Machine-learning estimates, not calculations

Formula	Theory	Remark	W_sep [J/m²]
ScGe(111)/ScRh3(100)	ML-estimated r2SCAN+rVV10	-	4.47
NbSi2(0001)/TeO3(0001)	ML-estimated r2SCAN+rVV10	this method failed a lab check: work of separation	5.22